amorphous Y77Si23 oxide by an ML model of a learned potential => density 4.62 g/cm³
beryllium palladium platinum iodide Be6PdPtI8 in Pmm2, orthorhombic by ML-r2SCAN+rVV10 => bulk modulus B 27.3 GPa
P-3m1 HfSe2(0001) on Cmc21 Si2N2O(010) by ML-r2SCAN+rVV10 (remark: this method failed a lab check) => work of separation per unit area 0.34 J/m²
LaLuO3/K0.5Na0.5NbO3 heterojunction on Ba0.5Pb0.5Hf0.5Ti0.5O3(001) by an ML model of a dielectric-dependent hybrid + SOC (remark: this method failed a lab check) => conduction band offset of K0.5Na0.5NbO3 with respect to LaLuO3 -3.88 eV
Ca-Rh compound CaRh in Pm-3m, cubic by ML-r²SCAN => predicted band gap 0.00 eV
Na2CdBiHBr3Cl3 in P63mc, hexagonal by ML-r2SCAN+rVV10 => E_form -1.30 eV atom⁻¹
C8H8DyNO9 in P-1, triclinic by ML-r2SCAN+rVV10 => effective mass of a hole (m*h) 12.0 m₀
Be2GaGeSiN5 in C2221, orthorhombic by ML-HSE => predicted band gap 4.91 eV
amorphous As36Ga8Si5Te51 by ML-r2SCAN+D3 (remark: a learned potential made the glass) => predicted gap without tail states 1.09 eV
sodium barium selenide Na2BaSe2 in I41md, tetragonal, barium self-interstitial, in the growth regime where the defect forms most readily by ML-r2SCAN+rVV10 with HSE06 band edges (remark: further charges may be stable) => defect formation energy at mid-gap 0.93 eV
Sn2BC in C2/m, monoclinic by ML-vdW-DF3-opt2 => predicted band gap 0.00 eV
Ca-Cd compound Ca3Cd in I4/mmm, tetragonal by ML-r²SCAN => G 12.1 GPa
Pt-In-Sn compound Pt3In2Sn in Cmcm, orthorhombic by ML-r²SCAN => E_form -0.59 eV atom⁻¹
(11-20) Sc2(CN2)3 surface in R-3c, rhombohedral, from the bulk band edges by ML-r²SCAN => ionization potential (IP) 7.39 eV
Mg2SnGeP4 in I-4, tetragonal, neutral magnesium monovacancy, Mg-rich conditions by ML-r²SCAN => ΔEf 4.38 eV
praseodymium magnesium antimonide Pr2MgSb2 in Immm, orthorhombic, (0 0 1) surface by ML-BEEF-vdW, on RPBE's structures => S adsorption energy (BEEF-vdW) -2.18 eV
C–H glass (57 at.% C and 43 at.% H, density 1.629 g/cm³) by ML-r2SCAN+rVV10 (remark: a learned potential made the glass) => Young's modulus of elasticity 76 GPa
Rb3K2IO6 in C2/m, monoclinic by ML-r²SCAN => static k value 8.4
BaS in Fm-3m, N on S's site by ML-r2SCAN+rVV10 with HSE06 band edges (remark: further charges may be stable) => trap level Et − Ev (+1/0) 1.04 eV
P63/mmc Ti2AlN(0001) on P2/c MgWO4(110) by ML-r2SCAN+rVV10 with HSE06 band edges (remark: this method failed a lab check) => ΦBn 0.39 eV
Fe-Mo-Cu compound FeMo4Cu5 in R3m, rhombohedral by ML-r²SCAN => bulk modulus B 199 GPa
KTa0.75Nb0.25O3/SrTiO3 heterojunction on KSbO3(001) by an ML model of a dielectric-dependent hybrid + SOC (remark: this method failed a lab check) => valence band offset of KTa0.75Nb0.25O3 with respect to SrTiO3 -0.36 eV
Co7GaSb8 in F-43m by ML-r2SCAN+rVV10 => bulk modulus B 113 GPa
Sr-Sc-Nb-Co compound Sr8Sc4Nb3Co15 in P4/mmm, tetragonal by ML-r²SCAN => predicted band gap 0.00 eV
AlCd2Ga3Te4Se4 in P-1, triclinic by ML-r²SCAN => effective mass of a hole (m*h) 0.84 m₀
LaDyO2Cl2 in P4/nmm by ML-HSE (remark: 4f levels left out) => predicted band gap 5.87 eV
V-Zn-W compound VZn10W2 in Pnma, orthorhombic, (1 1 3) surface by ML-RPBE => WF 4.26 eV
amorphous Ga36Te44Se20 by an ML model of a learned potential => density 4.97 g/cm³
Ce8ZnSc2 in C2/m by ML-r²SCAN => G 22.4 GPa
ZrN(100) grown on PrSF(001) by ML-r2SCAN+rVV10 (remark: this method failed a lab check) => work of separation per unit area 1.09 J/m²
yttrium copper telluride YCu3Te3 in R-3, rhombohedral by ML-r2SCAN and HSE06 => ion-clamped dielectric constant 10.4
SrSb2F12 in P-1, triclinic, fluorine-site oxygen by ML-HSE (remark: further charges may be stable) => trap level Et − Ev (0/-1) 4.19 eV